Predictions of a model fitted to DFT for possibly hypothetical materials:

ML-r²SCAN gives CaCu3Si2 (space group C2/m) a bulk modulus of 101 GPa.

ML-r²SCAN predicts that the (113) facet of CuRh4Al5 (space group P4/mmm) has a work function of 4.68 eV.